These calculated values have been blurred a little, so none is exact.

For interstitial H next to interstitial N in monoclinic HfO2 (P21/c) (remark: H_i–N_i(-2) can rearrange into a lower defect; the host may rearrange around H_i–N_i(-2); the host may rearrange around H_i–N_i(-4); H_i–N_i(-4) may not be converged; H_i–N_i can rearrange into a lower defect), the transition level (2-/4-) above E_v at the approximate HSE06 level of theory is about 5.32 eV.
Checked the approximate HSE06 donor level (+/0) above E_v for a nearest-neighbor B(Ga)–Fe(Ga) pair in wurtzite GaN (P6_3mc, no. 186) and got about 0.33 eV.
In approximate PBE0, the donor level (+/0) above E_v associated with a nearest-neighbor Be(Ga)–F(O) pair in beta-Ga2O3 is 0.9 eV.
Checked the approximate r2SCAN donor level (+/0) above E_v for a nearest-neighbor Be(Ga)–Fe(Ga) pair in hexagonal GaN and got about 0.10 eV.
Result for a nearest-neighbor N(O)–Ta(Hf) pair in polar orthorhombic HfO2 (Pca2_1, no. 29) (remark: some electrons of N_O–Ta_Hf(-6) may be the host's own; N_O–Ta_Hf(-6) may not be converged; some electrons of N_O–Ta_Hf(-8) may be the host's own; N_O–Ta_Hf(-8) may not be converged), approximate HSE06 level, transition level (6-/8-) above E_v: about 5.62 eV.
Next is La on Zr's site next to W on Hf's site in HfZrO4 (Pc, an ordered alloy), where approximate PBE0 puts the double donor level (2+/+) above E_v at about 0.9 eV.
Property: transition level (2-/4-) above E_v; system: a nearest-neighbor V(O)–V(O) pair in wurtzite BeO (P6_3mc, no. 186) (remark: v_O–v_O(-4) may not be converged); approximate PBE0 value: 9.0 eV.
The table lists the approximate PBE0 transition level (0/2-) above E_v for a nearest-neighbor Hf(La)–Si(La) pair in hexagonal La2O3 (remark: the host may rearrange around Hf_La–Si_La(0); Hf_La–Si_La(-2) has rearranged away from the named sites; the host may rearrange around Hf_La–Si_La(-2)) as about 5.57 eV.
Approximate HSE06 predicts the double acceptor level (-/2-) above E_v for a nearest-neighbor Mg(Hf)–Ta(Hf) pair in o-HfO2 (Pca2_1, no. 29) to be 4.75 eV.
Here the donor level (+/0) above E_v for a nearest-neighbor N(O)–V(O) pair in alpha-quartz SiO2 (P3_221, no. 154) (remark: N_O–v_O(+1) has rearranged away from the named sites; N_O–v_O(0) has rearranged away from the named sites) is given by approximate HSE06 as 4.24 eV.
If you need the acceptor level (0/-) above E_v for Sr(La) in rhombohedral perovskite LaAlO3, approximate PBE0 gives about 0.76 eV.
Based on approximate PBE0, the transition level (0/2-) above E_v for a nearest-neighbor C(O)–Mg(Zr) pair in m-ZrO2 is estimated at 3.57 eV.
The transition level (2+/0) above E_v that approximate r2SCAN assigns to a nearest-neighbor Cl(O)–F(O) pair in sapphire (Al2O3) is about 6.0 eV.
According to approximate HSE06, the double donor level (2+/+) above E_v for a nearest-neighbor H(i)–O(i) pair in bixbyite Y2O3 equals 0.4 eV.
In this work, the donor level (+/0) above E_v for a nearest-neighbor N(O)–N(O) pair in α-Al2O3 at the approximate HSE06 level is 2.1 eV.
